A fitted model's guesses for real and hypothetical materials.

Task: estimate the ML-r2SCAN result for MoNi<sub>4</sub>Re [#65].
Answer: elastic constant (C33) 410 GPa

Q: What does ML-r2SCAN give for Ni<sub>6</sub>LaSe<sub>2</sub> [#107]?
A: The elastic constant (C33) is 168 GPa.

Q: What does ML-r2SCAN give for Pt4Zn3Si [I4/mmm]?
A: The elastic constant (C33) is 267 GPa.

Q: What does ML-r2SCAN give for BaNb3S6 [P-62m]?
A: The elastic constant (C33) is 92 GPa.

Task: estimate the ML-r2SCAN result for Y<sub>3</sub>LaAl<sub>8</sub> [#160].
Answer: elastic constant (C33) 159 GPa

Q: What does ML-r2SCAN give for ZrMnIr<sub>6</sub> [#187]?
A: The elastic constant (C33) is 528 GPa.

Task: estimate the ML-r2SCAN result for Ba<sub>2</sub>BPtO<sub>6</sub> [#119].
Answer: elastic constant (C33) 162 GPa

Q: What does ML-r2SCAN+rVV10 give for CH<sub>4</sub>NaSe<sub>7</sub>P<sub>2</sub>Sm [#14]?
A: The elastic constant (C33) is 34 GPa.

Task: estimate the ML-r2SCAN result for Th2Ge [Pmma].
Answer: elastic constant (C33) 120 GPa

Q: What does ML-r2SCAN give for CoIr<sub>2</sub>Ru<sub>2</sub>RhC<sub>2</sub> [#166]?
A: The elastic constant (C33) is 573 GPa.

Task: estimate the ML-r2SCAN result for La<sub>2</sub>Hf<sub>2</sub>O<sub>5</sub>Se<sub>2</sub> [#139].
Answer: elastic constant (C33) 142 GPa

Task: estimate the ML-r2SCAN+rVV10 result for ZrSnF6 [P2/c].
Answer: elastic constant (C33) 104 GPa